Ba2Zr7O16 (R-3, rhombohedral) by ML-r²SCAN -> static dielectric constant 22
Mg3(BO3)Cl3 (P63/m) by ML-r²SCAN -> static dielectric constant 6.2
glaserite-type K3LuV2O8 by ML-r²SCAN -> static dielectric constant 13
Ba2Sc2(Ga2O5)(GaO3)2 (P4_322, tetragonal) by ML-r²SCAN -> static dielectric constant 14
FeCl2 (C2/m, monoclinic) by ML-r²SCAN+U+rVV10 and HSE06 -> static dielectric constant 6.1
GdYGaAlO6 (P2_1, monoclinic) by ML-HSE -> static dielectric constant 18
AgPmO2 (P6_3/mmc, hexagonal) by ML-r²SCAN+U -> static dielectric constant 11
La2AlVO6 (P2_1/c, monoclinic) by ML-r²SCAN+U and HSE06 -> static dielectric constant 25